Machine-learning estimates for possibly hypothetical materials (not calculations):

ML-r2SCAN+rVV10 gives single-layer GaTe on an Ag (100) electrode an energy per unit area to separate the interface into unrelaxed slabs of 0.63 J m⁻².
ML-r2SCAN predicts that the Ru(Ta) alloy at 400 K has a free energy change per solute atom on segregation from the bulk to grain boundaries of -0.26 eV.
ML-HSE06 with spin–orbit coupling predicts that the interface of Ga₀.₂₅Al₀.₇₅Sb with InAs on a (001) In₀.₃₇₅Ga₀.₆₂₅Sb substrate (remark: this method failed a lab check) has a valence band offset (Al₀.₇₅Ga₀.₂₅Sb relative to InAs) of 0.16 eV.
an ML model of a dielectric-dependent hybrid with spin–orbit coupling predicts that the interface of PbTi₀.₇₅Hf₀.₂₅O₃ with PbSn₀.₅Zr₀.₅O₃ on a (001) LaAl₀.₂₅Sc₀.₇₅O₃ substrate (remark: this method failed a lab check) has a conduction band offset (PbZr₀.₅Sn₀.₅O₃ relative to PbHf₀.₂₅Ti₀.₇₅O₃) of 0.57 eV.
ML-r2SCAN with HSE06 band edges gives LaGe/GaN (0001) (remark: this method failed a lab check) an n-SBH of 0.58 eV.
ML-r2SCAN predicts that intermetallic SmLa₂MgIr (No. 123) has an ω_p of 3.52 eV.
ML-r2SCAN predicts that an isolated Si solute atom in bcc wolfram has a dissolution energy from the elemental solute of 0.53 eV.
ML-r2SCAN+rVV10 with HSE06 band edges predicts that the CuSe₂ (101)/Cu₂CdGeTe₄ (110) interface (remark: this method failed a lab check) has an n-SBH of 0.38 eV.
ML-PBEsol gives Co20Ni3B6 (Fm-3m) a predicted energy gap of 0.00 eV.
ML-r2SCAN+rVV10 with HSE06 band edges predicts that the RuAl (110)/Te₂SO₇ (010) interface (remark: this method failed a lab check) has an n-SBH of 1.03 eV.
ML-r2SCAN predicts that CaCd2ZnO4 (P-1) has an elastic shear modulus of 27.4 GPa.
an ML model of the study of adsorption in HSE06 (starting from r2SCAN's structures) predicts that the (100) facet of WTaBaCsO₆ (No. 216) has an E_ads(S) from HSE06 of -1.63 eV.
ML-r2SCAN+rVV10 with HSE06 band edges gives AlN (10-10) with a Ba₃Nb₂O₈ (01-12) overlayer a valence band offset (Ba₃Nb₂O₈ relative to AlN) of -1.52 eV.
ML-r2SCAN predicts that an isolated Zn solute atom in fcc aluminium has a dissolution energy from the elemental solute of 0.18 eV.
ML-r2SCAN+rVV10 with HSE06 band edges predicts that single-layer HfS₂ on a RuAl (110) electrode (remark: this method failed a lab check) has an n-SBH of 0.46 eV.
ML-r2SCAN predicts that amorphous Zn59Ga21Mg14Al6 oxide (remark: a learned potential made the glass) has a static relative permittivity ε_r of 11.4.
ML-r2SCAN gives intermetallic Zr₂Pd₃Au (No. 99) an intrinsic resistivity at 300 K of 11.5 μΩ-cm.
ML-r2SCANh predicts that cerium cadmium phosphide (CeCd₃P₃) (No. 186) (remark: without LO-TO splitting) has an ω_max(Γ) of 314 cm-1.
ML-r2SCAN gives Sr₂SeS (No. 166) (temperature: 300) an isotope-pure κ_ph at T = 300 K, averaged over directions (BTE, r2SCAN) of 8.2 W/(m K).
ML-r2SCAN with HSE06's shift gives a-B₀.₃₂Mg₀.₃₂Si₀.₂₆P₀.₁O₁.₅₇ (remark: a learned potential made the glass; this method failed a lab check) a predicted Tauc band gap of 6.84 eV.
ML-r2SCAN+rVV10 gives a-Cr₀.₁₂Hf₀.₁B₀.₅₇H₀.₂₁ (2.343 g/cm3) (remark: a learned potential made the glass) a formation energy of -0.02 eV per atom.
ML-r2SCAN+rVV10 gives Ba2RhN (P4/mmm) an ω_p of 3.75 eV.
ML-r2SCAN with HSE06's shift gives amorphous phosphorus silicon calcium oxynitride (Si/(P+Si+Ca) = 0.34, Ca/(P+Si+Ca) = 0.15, N/(N+O) = 0.17) (remark: a learned potential made the glass; this method failed a lab check) a predicted Tauc band gap of 6.24 eV.
ML-r2SCAN predicts that Br in Mo at 400 K has a free energy change per solute atom on segregation from the bulk to grain boundaries of -1.82 eV.